Predictions of a model fitted to DFT for known or invented materials

| Compound | Symmetry | Functional | ħω_p (max) [eV] |
|---|---|---|---|
| WV₄C₄ | I4/m, No. 87 | ML-r²SCAN | 4.16 |